Within ML-r2SCAN+rVV10, the GaSi3Sb (010) surface [Cc, No. 9] is found to have an ionization energy of 4.87 eV.

Within ML-r2SCAN+rVV10, the (10-1) surface of CuInSn2S4 [P21] is found to have an ionization energy of 5.00 eV.